Q: What does ML-r²SCAN give for Y2Bi2SeSO4 (space group P3m1)?
A: The predicted least direct gap slope with log volume is -1.77 eV.